Surrogate-model predictions

With ML-estimated r²SCAN+rVV10, we obtain for a film of CrB4(100) on Ca2GeO4(010) (remark: this method failed a lab check: work of separation) a W_sep of 1.94 J m⁻². Calculations on a film of Cu(110) on Mg3Nb6O11(01-12) with ML-estimated r²SCAN+rVV10 (remark: this method failed a lab check: work of separation) yield a W_sep of 1.72 J m⁻². With ML-estimated r²SCAN+rVV10, we obtain for a film of Sb(0001) on Ir2Si(010) a W_sep of 1.63 J m⁻². With ML-estimated r²SCAN+rVV10, we obtain for a film of Pd3S(001) on LiF(100) (remark: this method failed a lab check: work of separation) a W_sep of 0.4 J m⁻². Calculations on a film of NbSi2(10-10) on Pd2Si(10-10) with ML-estimated r²SCAN+rVV10 yield a W_sep of 3.41 J m⁻². With ML-estimated r²SCAN+rVV10, we obtain for the Ti-terminated Ti3SiC2(0001)/Pt3Sn(111) interface (remark: this method has passed no lab check, and failed one on pairs that react) a W_sep of 5.01 J m⁻². Calculations on a film of SrRuO3(010) on ScAl3(110) with ML-estimated r²SCAN+rVV10 yield a W_sep of 4.3 J m⁻². With ML-estimated r²SCAN+rVV10, we obtain for P6/mmm VB2(10-12) on Fm-3m Co(111) a W_sep of 4.22 J m⁻².